Estimates, from a fitted model

Each compound, then its ML-estimated band gap [eV]
NaGeAuS3 is 2.5
S0.7Se0.3 is 2.3
V3YBa3S12 is 1.6
Fe0.3Cd0.7S is 1.9
ZnPrCsS3 is 3.2
TaNa2AgSe4 is 2.3
In2Sr3Ge3O12 is 4.1
Fe1.9Mn0.1O3 is 2.1
Y1.5Lu0.5WO6 (P2/c) is 4.0
Cu2Cd0.08Zn0.92SnS4 is 1.5
YbPS3.85O0.15 is 2.3
Cu0.892Ga5.453In0.05Se7.605 is 1.9
Hf2Te6Sb2Se is 0.38
B2HgS4 is 2.9
Ag3SbS4 is 1.5
Cd3CrP3 is 0.65